| compound | space group | system | theory | E_f [eV] |
|---|---|---|---|---|
| Tl₆Ir₂O₉ | P2₁/c, #14 | neutral oxygen vacancy (VO), O-rich conditions | ML-DFT-r2SCAN | 1.29 |